These calculated values have been blurred a little, so none is exact

monoclinic HfO2 (P21/c), Lu in place of one Hf atom next to a Mg atom occupying a Hf site | approximate HSE06 (remark: the host may rearrange around Lu_Hf–Mg_Hf(-1)) | transition level above valence band (-1/-3) 1.3 eV